Values estimated by a neural network for materials that may not exist (not calculations):

ML-r²SCAN run on AuLa₂O₂ in I4/mmm, no. 139 finished: modulus of elasticity in shear = 22.0 GPa
ML-r²SCAN run on SrYb2Cu2Sb6Pt4 in Pmn21 finished: plasma energy = 2.86 eV
ML-r²SCAN run on RhSn2 on 4H-SiC(000-1) finished: γ_int = 1.46 J/m2
ML-GW (G0W0 from r²SCAN) run on Lu₂O₄ in C2/m, no. 12 finished: estimated energy gap = 6.61 eV
ML-r²SCAN run on C in Fd-3m, Al on C's site (remark: further charges may be stable) finished: (0/+1) donor level above the valence band = 0.29 eV
ML-r²SCAN run on non-crystalline Hf₂₇Ti₄.₇Si₁.₇O₆₆.₇ (remark: a learned potential made the glass) finished: static relative permittivity = 19.1
ML-r²SCAN run on Sn10Ge10Ir9Pd6 in P-43m finished: plasma energy = 3.26 eV
ML-r²SCAN with HSE06 band edges run on terbium deposited on gallium nitride (10-10) (remark: this method failed a lab check; 4f levels left out) finished: barrier height Φ_Bn = 0.71 eV
ML-r²SCAN run on Ca2HfGa2 in C2/m finished: bulk modulus B = 49.1 GPa
ML-r²SCAN+rVV10 with HSE06 band edges run on platinum ditelluride monolayer contacted by iridium oxide (110) (remark: this method failed a lab check) finished: barrier height Φ_Bn = 0.81 eV
ML-RPBE run on (110)-oriented Ir₄DySi surface in Pm-3m, no. 221 finished: adsorption energy of atomic carbon at the GGA-RPBE level = 1.07 eV
ML-HSE06 run on BeMgSr₂Te₂Se₂ in I4/mcm, no. 140 finished: estimated energy gap = 2.22 eV
ML-r²SCAN+rVV10 with HSE06 band edges run on I41/amd BaCu2O2(001) on P42/mnm SnO2(100) finished: valence band lineup (BaCu₂O₂ measured from SnO₂) = 2.75 eV
ML-r²SCAN run on Ni2In2O5 in P2/c finished: bulk modulus B = 177 GPa
ML-r²SCAN run on Gd12Al17Si3O45N3 in P1 finished: bulk modulus B = 188 GPa
an ML model of a dielectric-dependent hybrid with spin–orbit coupling run on interface of BaSn₀.₂₅Zr₀.₇₅O₃ with Ba₀.₅Pb₀.₅Zr₀.₇₅Ge₀.₂₅O₃ grown on SrTi₀.₅Ge₀.₅O₃(001) (remark: this method failed a lab check) finished: valence band lineup (BaZr₀.₇₅Sn₀.₂₅O₃ measured from Ba₀.₅Pb₀.₅Zr₀.₇₅Ge₀.₂₅O₃) = -1.01 eV
ML-HSE06 run on PrNdCo2O6 in P-4m2, (001) surface, from the bulk band edges (remark: 4f levels left out) finished: ionization energy = 5.89 eV
ML-r²SCAN run on Zr₃Ru deposited on a-Al₂O₃ (remark: a learned potential made the glass; this method failed a lab check) finished: WF_eff = 3.66 eV
ML-HSE06 with spin–orbit coupling run on interface of germanium with ZnTe₀.₇₅S₀.₂₅ grown on GaAs(001) (remark: this method failed a lab check) finished: valence band lineup (Ge measured from ZnS₀.₂₅Te₀.₇₅) = 0.59 eV
ML-r²SCAN+rVV10 with HSE06 band edges run on F-43m NdPdBi(110) on P4/nmm LaOF(101) (remark: 4f levels left out) finished: valence band lineup (NdPdBi measured from LaOF) = 4.18 eV
ML-r²SCAN run on (010)-oriented Pt₄PdBa₈ surface in Cm, no. 8 finished: E_surf = 0.41 J/m2
an ML model of a dielectric-dependent hybrid with spin–orbit coupling run on interface of β-Al₁.₂₅In₀.₂₅Ga₀.₅O₃ with β-Ga₁.₂₅Al₀.₇₅O₃ grown on β-Al₀.₅In₀.₅GaO₃(−201) (remark: this method failed a lab check) finished: conduction band lineup (β-Al₀.₇₅Ga₁.₂₅O₃ measured from β-Al₁.₂₅In₀.₂₅Ga₀.₅O₃) = -0.24 eV
ML-r²SCAN run on (110)-oriented SrGe₂O₅ surface in Cmce, no. 64 finished: E_surf = 0.95 J/m2
ML-r²SCAN+rVV10 run on CdCaTe₂ in I4/mcm, no. 140 finished: estimated energy gap = 1.14 eV